ML estimates for real and hypothetical materials (not calculations).

Q: What does ML-r2SCAN give for LaNiSi (Immm) (remark: without LO-TO splitting)?
A: The highest zone-center phonon frequency is 324 cm-1.

Q: What does ML-r2SCAN give for monoclinic C₁₃N₂ (C2/m) (remark: without LO-TO splitting)?
A: The highest zone-center phonon frequency is 1846 cm-1.